# Learned estimates of DFT results for known or invented materials (not calculations)

[ML-DFT-r2SCAN] Ge4O9Sr (space group P321, #150): hole eff. mass = 7.5 m_e
[ML-r2SCAN+rVV10] C9H18O5 (space group P21, #4): hole eff. mass = 11.2 m_e
[ML-DFT-r2SCAN] Br4F2K2Ru (space group C2/m, #12): hole eff. mass = 2.76 m_e
[ML-r2SCAN+rVV10] HgIn2S2Se2 (space group C2, #5): hole eff. mass = 0.66 m_e
[ML-r2SCAN+rVV10] C16H14Br2N2O2 (space group P21/c, #14): hole eff. mass = 6.2 m_e
[ML-r2SCAN+rVV10] Br2Cl2KNbO (space group Cmc21, #36): hole eff. mass = 2.55 m_e
[ML-r2SCAN+rVV10] Cs4RaCa3LaAs5 (space group C2221): hole eff. mass = 1.81 m_e
[ML-r2SCAN+U] F4NiSr (space group Cmcm, #63): hole eff. mass = 9.9 m_e
[ML-DFT-r2SCAN] Rb6MgH8 (space group Fm-3m): hole eff. mass = 1.74 m_e
[ML-r2SCAN+U] Li5O10Ru2Sc3 (space group P3m1, #156): hole eff. mass = 4.9 m_e
[ML-DFT-r2SCAN] Ba3KS11Y (space group C2, #5): hole eff. mass = 2.10 m_e
[ML-r2SCAN+rVV10] GaSb2Se2Cl4 (space group P-1): hole eff. mass = 1.41 m_e
[ML-r2SCAN, averaged at 300 K, over all directions] Na3Al2Ga3P2O14 (space group Cc): average effective mass of holes = 12.5 m_e
[ML-r2SCAN+rVV10] B2H4N8Te6 (space group P21/c, #14): hole eff. mass = 0.71 m_e
[ML-DFT-r2SCAN] Al3CaO7Y (space group Cmm2, #35): hole eff. mass = 4.4 m_e
[ML-r2SCAN+rVV10] BaCsS4V (space group Pnma, #62): hole eff. mass = 1.39 m_e